| Compound | Symmetry | Method | K_0 [GPa] |
|---|---|---|---|
| orthorhombic In4Mg4La3 | No. 71 | ML-r²SCAN | 49.6 |